# Approximate values from a learned model for known or invented materials (not simulated directly)

1. O-terminated diamond(001)/Ca₂In interface: ML-r2SCAN interface energy -4.91 J/m²
2. NbO on In2AsP(110): ML-r2SCAN interface energy -0.31 J/m²